Machine-learning estimates, not calculations

- Al-ended Ti3AlC2 (0001) (312 MAX structure)–Fe (110) interface: surrogate r²SCAN+rVV10 (remark: this method has passed no lab check, and failed one on pairs that react) work of separation 3.8 J/m²
- orthorhombic Ge2ON2 (110) on trigonal MgBr2 (0001): surrogate r²SCAN+rVV10 work of separation 0.2 J/m²
- hexagonal Sr (0001) on MoSi2-type TaNi2 (112): surrogate r²SCAN+rVV10 work of separation 2.3 J/m²
- cubic LaN (100) on rhombohedral Sb2Te2Se (0001): surrogate r²SCAN+rVV10 work of separation 0.6 J/m²